Estimates for ideal, clean interfaces

ML-predicted r2SCAN+rVV10 run on RuO2(110) [P4_2/mnm]/LaTe(100) [Fm-3m] junction finished: work of separation = 3.5 J/m²
ML-predicted r2SCAN+rVV10 run on GaP(110) [F-43m]/NaBr(100) [Fm-3m] junction finished: work of separation = 0.21 J/m²
ML-predicted r2SCAN+rVV10 run on Pm-3m VRh3(111) on Pm-3m NdCd(110) finished: work of separation = 3.4 J/m²
ML-predicted r2SCAN+rVV10 run on Nd(0001) [P6_3/mmc]/Nb4O5(201) [P4_2/nmc] junction finished: work of separation = 2.3 J/m²
ML-predicted r2SCAN+rVV10 run on TiRu(111) [Pm-3m]/Al5C3N(0001) [P6_3/mmc] junction (remark: this method failed a lab check: work of separation) finished: work of separation = 2.39 J/m²
ML-predicted r2SCAN+rVV10 run on Ti5Se4(110) [I4/m]/Li(111) [Im-3m] junction finished: work of separation = 1.07 J/m²
ML-predicted r2SCAN+rVV10 run on YGe(010) [Cmcm]/MgPd(110) [Pm-3m] junction finished: work of separation = 2.13 J/m²
ML-predicted r2SCAN+rVV10 run on Mo3Al2C(110) [P4_132]/Rb2PbCl6(110) [Fm-3m] junction (remark: this method failed a lab check: work of separation) finished: work of separation = 1.66 J/m²
ML-predicted r2SCAN+rVV10 run on Ta2B(001) [I4/mcm]/NdN(100) [Fm-3m] junction (remark: this method failed a lab check: work of separation) finished: work of separation = 2.81 J/m²
ML-predicted r2SCAN+rVV10 run on CaS(100) [Fm-3m]/LiC(101) [Immm] junction finished: work of separation = 0.64 J/m²
ML-predicted r2SCAN+rVV10 run on Ag3PSe4(010) [Pmn2_1]/Zn3Mo2O9(001) [P2_1/m] junction finished: work of separation = 0.37 J/m²
ML-predicted r2SCAN+rVV10 run on P63/mmc Pt2Si3(10-10) on Im-3m Mo(100) finished: work of separation = 4.52 J/m²
ML-predicted r2SCAN+rVV10 run on CuAlO2(01-12) [R-3m]/Ga2Te5(121) [I4/m] junction finished: work of separation = 0.54 J/m²
ML-predicted r2SCAN+rVV10 run on ThRh3(100) [Pm-3m]/TiRe(100) [Pm-3m] junction finished: work of separation = 5.93 J/m²
ML-predicted r2SCAN+rVV10 run on ZnSe2(100) [Pa-3]/SrHCl(001) [P4/nmm] junction finished: work of separation = 0.22 J/m²
ML-predicted r2SCAN+rVV10 run on Ti3Al(20-21) [P6_3/mmc]/Au(100) [Fm-3m] junction finished: work of separation = 3.88 J/m²